Predictions of a model fitted to DFT (not simulated directly)

amorphous 59.1La2O3·22.7Al2O3·18.2SiO2
functional: ML-DFT-r2SCAN
remark: a learned potential made the glass
E_form: -3.46 eV/atom

1T-TaSe2/SnS monolayer contact
functional: ML-r2SCAN+rVV10 with HSE06 band edges
remark: this method failed a lab check
Schottky barrier to the conduction band: 1.73 eV

C16H12N2O6Cd (P-1)
functional: ML-r2SCAN+rVV10
hole effective mass m_h*: 10.2 m0

tetragonal FeCo2NiSb (P4/mmm, #123)
functional: ML-DFT-r2SCAN
rigidity modulus: 64 GPa

Pt3Zn5 (C2/m)
functional: ML-DFT-r2SCAN
estimated E_g: 0.00 eV

Ca3Mg2P2S2 (R3m)
functional: ML-DFT-r2SCAN
estimated E_g: 1.84 eV

I4/mmm ZrH2(101) on Pbam Ca2SnO4(010)
functional: ML-r2SCAN+rVV10 with HSE06 band edges
remark: this method failed a lab check
Schottky barrier to the conduction band: 0.72 eV

monoclinic Na3Bi2ScTe6 (C2/m, #12)
functional: ML-r2SCAN+rVV10
electron band mass: 0.82 m0

AlIr8 (I4/mmm)
functional: ML-DFT-r2SCAN
bulk elastic modulus: 339 GPa

cubic Mo (Pm-3n, #223), germanium dissolved at low concentration
functional: ML-DFT-r2SCAN
ΔH_sol (elemental solute reference): -0.35 eV

TlCrP2O7 (P21/c)
functional: ML-r2SCAN+U
estimated E_g: 3.39 eV

trigonal Ho2Cu2Hg3 (P321, #150)
functional: ML-DFT-r2SCAN
plasma energy ħω_p: 3.56 eV